Properties predicted by machine learning for real and hypothetical materials.

| crystal | symmetry | case | functional | result |
|---|---|---|---|---|
| MgZn2Ir2 | P4/nmm | - | ML-r2SCAN | stiffness coefficient c<sub>33</sub> 211 GPa |
| CaHgCdCl<sub>6</sub> (calcium mercury cadmium chloride) | P-31c, no. 163 | - | ML-HSE06 | predicted E<sub>gap</sub> with SO coupling 3.92 eV |
| PdMnTeO<sub>6</sub> | P-31c, no. 163 | - | ML-r2SCAN | heat capacity per unit mass at constant volume and 298 K 0.431 J/(g K) |
| WC(11-20)/La<sub>2</sub>Hf<sub>2</sub>O<sub>7</sub>(110) | - | - | ML-r²SCAN+rVV10 | interface dipole Δ 1.76 eV |
| HgCdI<sub>4</sub> (mercury cadmium iodide) | P-4m2, no. 115 | - | ML-r²SCAN+rVV10 | spin-orbit-corrected formation energy per atom -0.51 eV per atom |
| Ca<sub>2</sub>ZnSb<sub>2</sub> (calcium zinc antimonide) | Cmc2<sub>1</sub>, no. 36 | - | ML-r²SCAN and r²SCAN+rVV10 | α<sub>el</sub> 25.7 Å³ per formula unit |
| Si<sub>0.21875</sub>Ge<sub>0.78125</sub>/Si<sub>0.90625</sub>Sn<sub>0.09375</sub> heterostructure, coherently strained to (001)-oriented Si<sub>0.75</sub>Ge<sub>0.25</sub> | - | - | ML-HSE06+SOC | predicted band gap E<sub>g</sub> of Si<sub>0.90625</sub>Sn<sub>0.09375</sub> 0.81 eV |
| HgZnSi<sub>2</sub>As<sub>4</sub> | I-42m, no. 121 | 300 K | ML-r2SCAN | median speed of heat-carrying phonons 2.01 km s⁻¹ |